Q: What does ML-r2SCAN give for HfPd3 on ZnTe(110)?
A: The interface energy is 1.14 J/m².

Q: What does ML-r²SCAN+rVV10 give for Pb (001) in contact with YF3 (111) (β-YF3 type) (remark: this method failed a lab check)?
A: The work of separation is 0.30 J/m².

Task: estimate the ML-r2SCAN result for glassy B2O3–Al2O3–ZrO2–TiO2 (31.2 mol% B2O3, 28.8 mol% Al2O3, 22.4 mol% ZrO2, 17.6 mol% TiO2) (remark: a learned potential made the glass).
Answer: static dielectric constant 9.1

Task: estimate the ML-r²SCANh result for ReY3O7 (Cmcm).
Answer: formation energy -3.24 eV per atom

Task: estimate the ML-r2SCAN result for Al6RhRu5 (Cmmm).
Answer: plasma frequency 6.31 eV

Q: What does ML-r2SCAN give for Ga3Cu11 (Amm2)?
A: The formation energy is -0.07 eV per atom.

Q: What does ML-r2SCAN give for Cd and Yb on each other's sites in YbCd (Pm-3m) (charge: 0)?
A: The energy to exchange two nearby atoms is 1.94 eV.

Task: estimate the ML-r2SCAN result for ZnMg15O16 (Cmm2).
Answer: shear modulus 112 GPa